Bi₄Rh₇Se₄ in C2/m | ML-DFT-r2SCAN | resistivity times mean free path: 29.0 ×10⁻¹⁶ Ω m²